Surrogate-model predictions

ML-HSE06 gives the As_Hf-Li_i pair in HfO2 (Pca21) a binding energy of the pair in charge state +2 of 0.36 eV.